Estimated by a model fitted to DFT

ML-r²SCAN+rVV10 gives I4/mmm Bi2O2Se(112) on R-3m LaCuO2(11-20) a work of separation of 0.8 J/m².
ML-r²SCAN+rVV10 gives Pa-3 CuS2(110) on Fm-3m Co2MnSi(110) a work of separation of 2.5 J/m².
ML-r²SCAN+rVV10 predicts that P-3m1 MgBr2(0001) on Pnma Ca3SiO(110) has a work of separation of 0.3 J/m².
ML-r²SCAN+rVV10 gives BaSe(100)/YPtSb(100) a work of separation of 1.2 J/m².
ML-r²SCAN+rVV10 predicts that Ta2Se(001)/TiC(100) has a work of separation of 0.5 J/m².
ML-r²SCAN+rVV10 gives ZrMo2(110)/TlBr(110) (remark: this method failed a lab check: work of separation) a work of separation of 1.6 J/m².
ML-r²SCAN+rVV10 predicts that a film of Be(0001) on TiAl-terminated antiperovskite-type Ti3AlC(001) (remark: this method has passed no lab check, and failed one on pairs that react) has a work of separation of 2.8 J/m².
ML-r²SCAN+rVV10 predicts that P63/mmc NiSb(10-11) on P4mm PbTiO3(100) (remark: this method failed a lab check: work of separation) has a work of separation of 1.5 J/m².
ML-r²SCAN+rVV10 gives a film of Al(111) on rock salt-type MgO(110) (remark: this method failed a lab check: a work of adhesion's change between two substrates) a work of separation of 1.9 J/m².
ML-r²SCAN+rVV10 predicts that Zr5Si3(0001)/Mg(10-10) has a work of separation of 2 J/m².
ML-r²SCAN+rVV10 predicts that MoP2(010)/Nb3B4(101) has a work of separation of 3.2 J/m².
ML-r²SCAN+rVV10 predicts that Fm-3m Pt(100) on P41212 SiO2(001) (remark: this method failed a lab check: work of separation) has a work of separation of 1.7 J/m².
ML-r²SCAN+rVV10 gives RuIn3(001)/B(01-12) a work of separation of 2.8 J/m².
ML-r²SCAN+rVV10 predicts that NaCl(100)/InAs(100) has a work of separation of 0.2 J/m².
ML-r²SCAN+rVV10 gives Ta3AlC2(0001)/Rb2PtS2(011) (remark: this method failed a lab check: work of separation) a work of separation of 0.5 J/m².
ML-r²SCAN+rVV10 gives Ta(110)/monoclinic HfO2(10-1) (remark: this method failed a lab check: work of separation) a work of separation of 2.2 J/m².
ML-r²SCAN+rVV10 predicts that SbI3(01-12)/MgTe(11-20) has a work of separation of 0.4 J/m².
ML-r²SCAN+rVV10 predicts that Fd-3m NdMg2(111) on I41/amd ThSiO4(100) (remark: this method failed a lab check: work of separation) has a work of separation of 1.4 J/m².
ML-r²SCAN+rVV10 predicts that TiSb2(101)/TaS2(0001) has a work of separation of 1 J/m².
ML-r²SCAN+rVV10 predicts that P4/mmm CuAu(001) on Pbcn AlTaO4(010) (remark: this method failed a lab check: work of separation) has a work of separation of 1.4 J/m².
ML-r²SCAN+rVV10 predicts that TaON(111)/BaO(100) has a work of separation of 0.7 J/m².
ML-r²SCAN+rVV10 predicts that Pm-3m RbGeI3(100) on Amm2 BaTiO3(100) has a work of separation of 0.6 J/m².
ML-r²SCAN+rVV10 predicts that Zr(0001)/PtAs2(110) (remark: this method failed a lab check: work of separation) has a work of separation of 3.6 J/m².
ML-r²SCAN+rVV10 gives Co2B(101)/SiS2(010) (remark: this method failed a lab check: work of separation) a work of separation of 1 J/m².